# Values estimated by a neural network

We ran ML-r2SCAN+rVV10 with HSE06 band edges on the TiAlN2(001) [rock salt (100)]/LiBr(100) contact (remark: this method failed a lab check) and found that its electron barrier height is 1.16 eV.
When the LaCu2(10-11)/Ga2Se3(010) contact, fit 2 is calculated with ML-r2SCAN+rVV10 with HSE06 band edges (remark: this method failed a lab check), the electron barrier height is 0.62 eV.
We ran ML-r2SCAN+rVV10 with HSE06 band edges on the Ag(100)/YBO3(100) contact (remark: this method failed a lab check) and found that its electron barrier height is 3.42 eV.
When the Pd(110)/KCl(100) contact, fit 2 is calculated with ML-r2SCAN+rVV10 with HSE06 band edges (remark: this method failed a lab check), the electron barrier height is 2.57 eV.
We ran ML-r2SCAN+rVV10 with HSE06 band edges on the Cr5B3(001)/AlP(110) contact (remark: this method failed a lab check) and found that its electron barrier height is 0.68 eV.
When the NdHg(100)/La2Sn2O7(100) contact is calculated with ML-r2SCAN+rVV10 with HSE06 band edges (remark: this method failed a lab check; 4f levels left out), the electron barrier height is -0.02 eV.
We ran ML-r2SCAN+rVV10 with HSE06 band edges on Fm-3m Rh(111) on Pbca ZnSb(100) (remark: this method failed a lab check) and found that its electron barrier height is 0.57 eV.
When the Ta2C(0001)/Sc2O2S(0001) contact is calculated with ML-r2SCAN+rVV10 with HSE06 band edges (remark: this method failed a lab check), the electron barrier height is 0.70 eV.
We ran ML-r2SCAN+rVV10 with HSE06 band edges on the Ta(110)/Cu2HgSiTe4(103) contact (remark: this method failed a lab check) and found that its electron barrier height is 0.37 eV.
We ran ML-r2SCAN+rVV10 with HSE06 band edges on the ScPd3(100)/AlGa3N4(010) [wurtzite (11-20)] contact (remark: this method failed a lab check) and found that its electron barrier height is 1.63 eV.
We ran ML-r2SCAN+rVV10 with HSE06 band edges on the YGa2(11-20)/Bi2O2S(021) contact (remark: this method failed a lab check) and found that its electron barrier height is -0.51 eV.
When P4/nmm CuMnAs(001) on I-42m Cu2ZnGeS4(001) is calculated with ML-r2SCAN+rVV10 with HSE06 band edges (remark: this method failed a lab check), the electron barrier height is 0.64 eV.
We ran ML-r2SCAN+rVV10 with HSE06 band edges on the In(001)/BaNiO3(11-20) contact (remark: this method failed a lab check) and found that its electron barrier height is 0.38 eV.
We ran ML-r2SCAN+rVV10 with HSE06 band edges on the Ag(100)/BaNiO3(11-20) contact (remark: this method failed a lab check) and found that its electron barrier height is 0.44 eV.
We ran ML-r2SCAN+rVV10 with HSE06 band edges on the TiTe2(0001)/AlAs(100) contact (remark: this method failed a lab check) and found that its electron barrier height is 1.55 eV.
We ran ML-r2SCAN+rVV10 with HSE06 band edges on the Ni3P(110)/RbAu(110) contact (remark: this method failed a lab check) and found that its electron barrier height is 0.00 eV.
We ran ML-r2SCAN+rVV10 with HSE06 band edges on the cubic NbN(100)/MgAl2O4(110) contact, fit 2 (remark: this method failed a lab check) and found that its electron barrier height is 2.84 eV.
When the Sr(10-11)/LiC(112) contact, fit 4 is calculated with ML-r2SCAN+rVV10 with HSE06 band edges (remark: this method failed a lab check), the electron barrier height is 0.37 eV.
When the VNi3(001)/AlSb(110) contact is calculated with ML-r2SCAN+rVV10 with HSE06 band edges (remark: this method failed a lab check), the electron barrier height is 0.90 eV.
We ran ML-r2SCAN+rVV10 with HSE06 band edges on Im-3m Ta(111) on Fd-3m ZnAl2O4(100), fit 3 (remark: this method failed a lab check) and found that its electron barrier height is 2.06 eV.
We ran ML-r2SCAN+rVV10 with HSE06 band edges on P63/mmc Ti3SiC2(0001) on P42/mnm MnF2(100) (remark: this method failed a lab check) and found that its electron barrier height is 2.01 eV.
When the MoC(10-10)/monoclinic Al2O3(100) contact is calculated with ML-r2SCAN+rVV10 with HSE06 band edges (remark: this method failed a lab check), the electron barrier height is 3.67 eV.
We ran ML-r2SCAN+rVV10 with HSE06 band edges on the Pd3B(010)/GaP(110) contact (remark: this method failed a lab check) and found that its electron barrier height is 1.42 eV.
We ran ML-r2SCAN+rVV10 with HSE06 band edges on the FeRh(100)/MgPdF6(21-3-2) contact (remark: this method failed a lab check) and found that its electron barrier height is 0.92 eV.